Estimates, from a fitted model

Each compound, then its ML-estimated Debye temperature [K]
BaCaSn (Pnma, orthorhombic): 203
LaCo4As12: 405
Zr2Pt: 204
HfAl0.6Ni2.4: 324
Nb0.9C0.1: 308
YV6Pb6: 294
V6Co6C (Fd-3m, cubic): 469
KAlSi: 353